Wherever a method is named below, the value is a machine-learned estimate of what it would give, not a calculation or measurement. Some random noise has been added.

With the surrogate r2SCAN functional, the interface segregation energy for an extra S atom between lattice sites at the boundary between Si(001) and a film of K (remark: an idealized interface) works out to about -5.3 eV.
Within surrogate HSE06, the pairing energy (isolated neutral defects minus neutral pair, positive if bound) for SiGe, ordered as zinc blende (the real alloy is random) containing Ni substituting for Si and the Na-on-Si substitution as nearest neighbours comes to 0.72 eV.
The entry for an interstitial Pd atom next to the Pt interstitial in Ga2O3 (C2/m) records the surrogate HSE06 defect-pair binding energy (all species neutral, positive for attraction) as 1.5 eV.
System: the 1NN complex of a single Mo atom replacing Si with a single C interstitial in silicon; functional: surrogate HSE06; defect-pair binding energy (all species neutral, positive for attraction): about 2.5 eV.
Next is substitutional P on the Ge site paired with Zn substituting for Ge at nearest-neighbour distance in germanium, where surrogate HSE06 puts the pair dissociation energy (energy needed to split the neutral pair into isolated neutral defects) at 1.3 eV.
